Properties predicted by machine learning for materials that may not exist.

Compound & Space group & Case & Theory & Remark & Result \\
\hline
C10H18NbN2O8 & P2_1/c & - & ML-r²SCAN+rVV10 & - & bulk modulus 19.1 GPa \\
AlSr3P3 & Pnma & aluminum antisite on the strontium site (Al_Sr), Δμ at the growth limit of lowest defect ΔHf & ML-r²SCAN with HSE06 band edges & further charges may be stable & defect formation enthalpy with the Fermi energy at midgap 1.14 eV \\